Estimated by a model fitted to DFT

compound	functional	remark	work of separation [J/m²]
Si-terminated La2SiO5(010) (X1 oxyorthosilicate type)–Ce(001) interface	ML-estimated r2SCAN+rVV10	this method failed a lab check: a work of adhesion's change between two substrates	1.15